Surrogate-model predictions

[surrogate r2SCAN+rVV10] V2GaC(0001) [P6_3/mmc]/Zr3GeO8(101) [I-42m] interface (remark: this method failed a lab check: work of separation): work of separation = 2.9 J/m²
[surrogate r2SCAN+rVV10] KF(100) [Fm-3m]/SrSiO3(11-1) [C2/c] interface: work of separation = 0.46 J/m²
[surrogate r2SCAN+rVV10] Ta2Se(001) [P4/nmm]/WSi2(001) [I4/mmm] interface: work of separation = 1.01 J/m²
[surrogate r2SCAN+rVV10] P6/mmm FeSn(10-10) on Pm-3m TiIr3(111): work of separation = 3.59 J/m²